Estimates, from a fitted model

For each compound: ML-estimated Poisson's ratio ν; ML-estimated enthalpy of formation [eV/atom]; ML-estimated room-temperature thermal conductivity [W/(m K)]; ML-estimated Debye characteristic temperature [kelvins]
PtCl2O6, 0.28, -0.16, 4.2, 210
KZnSb2Ni2 (space group F-43m), 0.29, -0.34, 26, 230
Ho₀.₉Tm₀.₁, 0.24, -0.09, 9, 180
Rb0.25K0.75Cl, 0.28, -2.26, 3.0, 210
As₂CS, 0.28, 0.31, 5.6, 180
Y₀.₉₆Ca₀.₀₄CrO₃, 0.27, -3.21, 4.3, 600
Zr0.85Tm0.15C0.96, 0.19, -1.00, 21, 640
InZnAl₆N₂, 0.26, -0.36, 22, 430
Ti₀.₈₂In₀.₁₈O₂, 0.31, -3.05, 3.5, 630
Br₃Al₄, 0.26, -0.75, 2.2, 240
InHfMgN, 0.25, -0.80, 18, 310
RhBr3, 0.27, -0.59, 2.0, 160
PtCo₃Zr₃F₂₂, 0.09, -2.99, 1.8, 280
H₀.₂₅Ti₀.₇₅N₀.₉₁, 0.22, -1.46, 24, 830
Al₂Hf₃Mo₂N₃, 0.26, -1.07, 12, 410
Al₂CaO₇Pr₂, 0.24, -3.62, 3.5, 590
CrEuLi₂Sb₃, 0.26, -0.62, 1.6, 210
Ni4Sb8.33Sn3.67 (space group Im-3), 0.27, -0.23, 22, 240
SmBiSb₂O₈, 0.27, -2.09, 2.4, 390
Zn₀.₄₅Ni₂.₅₅N, 0.35, -0.11, 21, 380
TlLu₀.₉Cr₀.₁Se₂, 0.26, -1.33, 0.9, 170
NFeZr, 0.26, -1.16, 11, 510
Ca3P4O13, 0.27, -2.99, 3.2, 510
GeS1.9Se0.1, 0.24, -0.44, 3.0, 230